Machine-learning estimates, not calculations

According to ML-HSE06, the vacancy–Si complex (V$_{\mathrm{Hf}}$–Si$_{\mathrm{O}}$) in baddeleyite-type hafnium dioxide (remark: shallow levels aren't counted) has a (0/2-) CTL below the CBM of 2.3 eV.